Approximate values: calculated results with some random noise added.

The entry for Ga replacing Si in atomic layer 2 of the interface between amorphous Ti<sub>0.50</sub>(Si,Ge)0.50 and Si<sub>0.5</sub>Ge<sub>0.5</sub> (site 1, coordinated to 2 Ge and 2 Si, wide sample 7) records the approximate r²SCAN (Ansatz, on VASP's structure) segregation energy relative to the bulk as about -0.37 eV.
Property: work of separation; system: the cubic BaO(100)/tetragonal AlInAs<sub>2</sub>(001) [zincblende (100)] interface; approximate r²SCAN+rVV10 value: 0.44 J/m^2.
For a gallium dopant on a tin site complexed with the tin vacancy in romarchite (tin(II) oxide), the binding energy (Ga<sub>Sn</sub><sup>+</sup> + V<sub>Sn</sub><sup>2-</sup> ⇌ (Ga<sub>Sn</sub>-V<sub>Sn</sub>)<sup>-</sup>, isolated defects minus complex) expected from approximate HSE06 hybrid DFT is 1.17 eV.
Result for mercury in palladium at 450 K, approximate r2SCAN meta-GGA level, GB segregation energy at the energetically preferred site: about -0.76 eV.
Checked the approximate HSE06+SOC segregation energy relative to the bulk for the As_Si point defect with 5 Ti, 1 Ge and 2 Si neighbours in amorphous Ti<sub>0.62</sub>(Si,Ge)0.38 at its contact with the Si<sub>0.5</sub>Ge<sub>0.5</sub> substrate (site 4 of sample 2) and got -1.62 eV.
System: a boron dopant on a silicon site complexed with a native carbon interstitial in 4H-carborundum; functional: approximate r2SCAN meta-GGA; binding energy (B<sub>Si</sub><sup>-</sup> + C<sub>i</sub><sup>+</sup> ⇌ (B<sub>Si</sub>-C<sub>i</sub>)<sup>0</sup>, isolated defects minus complex): 3.02 eV.
The conduction-band edge of HfS<sub>3</sub> above that of GeS for HfS3 on GeS, according to approximate r²SCAN+rVV10 with HSE06 band edges, is -1.3 eV.
The approximate r2SCAN meta-GGA result for the work of separation with slabs frozen at the interface geometry of Ni<sub>3</sub>Be on a-HfO<sub>2</sub> (remark: a learned potential made the glass) is 1.94 J/m^2.
For a system consisting of Ga replacing Si in the amorphous layer at the Pt<sub>0.50</sub>Si<sub>0.50</sub>/Si interface (site 10, 5-fold Pt coordination, sample 3), the approximate r²SCAN (VASP, relaxed) electron SBH shift is 0.04 eV.
For a tin dopant on a gallium site complexed with a native oxygen interstitial in beta-gallium sesquioxide, we find the approximate HSE06 hybrid DFT metastable (0/−) CTL below the CBM to be 1.63 eV.
If you need the E<sub>mig</sub> within the (1 0 0) plane for diffusion of interstitial fluorine in HfO<sub>2</sub> (hafnium(IV) oxide) (P2<sub>1</sub>/c, monoclinic, q = -1), approximate HSE06 hybrid DFT gives 1.46 eV.
Checked the approximate HSE06+SOC electron SBH shift for S substituting for Ge in plane 3 (site 3, 3 Ge and 1 Si neighbors) at the a-Ti<sub>0.62</sub>(Si,Ge)0.38/Si<sub>0.5</sub>Ge<sub>0.5</sub> interface, sample 4 and got about -0.37 eV.
The (2+/0) CTL above the VBM that approximate PBE0 assigns to a tantalum dopant on a hafnium site complexed with an interstitial nitrogen atom in monoclinic hafnium(IV) oxide (remark: Ta_Hf–N_i can rearrange into a lower defect) is 2.8 eV.
We report the approximate r²SCAN+rVV10 with HSE06 band edges valence-band edge of Mo<sub>0.5</sub>W<sub>0.5</sub>Te<sub>2</sub> above that of YOI for a vertical YOI/Mo<sub>x</sub>W<sub>1−x</sub>Te<sub>2</sub> (x = 0.5) heterostructure of monolayers (remark: this method failed a lab check: barrier for holes) as about 2.17 eV.
With approximate r²SCAN+rVV10 with HSE06 band edges, the conduction-band edge of GaSe above that of WTeS for a vertical GaSe/WTeS heterostructure of monolayers is about 0.77 eV.
[approximate r²SCAN+rVV10 with HSE06 band edges] The conduction-band edge of In<sub>2</sub>Se<sub>3</sub>-oct above that of MoO<sub>3</sub> for a vertical In2Se3-oct/MoO<sub>3</sub> heterostructure of monolayers (remark: unreliable, as it has next to no gap) is about 0.62 eV.
Result for a gallium dopant on a tin site complexed with an yttrium dopant on a tin site in tetragonal tin(II) oxide, approximate HSE06 hybrid DFT level, binding energy (E<sub>F</sub> at midgap, isolated defects minus complex): 0.22 eV.
